Machine-learning estimates, not calculations

R-3c Ni3C(01-12) on Cmc21 Si2N2O(010) by ML-r2SCAN+rVV10 (remark: this method failed a lab check: work of separation) => work of separation W_sep 2.6 J/m^2
hexagonal PtSn(101̄0) covered by B20 PdGa(110) by ML-r2SCAN+rVV10 => work of separation W_sep 2.4 J/m^2
Pm-3m Ni3Ge(100) on P63/mmc Ti(0001) by ML-r2SCAN+rVV10 => work of separation W_sep 6 J/m^2
tetragonal BaZrN₂(001) covered by cubic ZrRu(100) by ML-r2SCAN+rVV10 (remark: this method failed a lab check: work of separation) => work of separation W_sep 1.7 J/m^2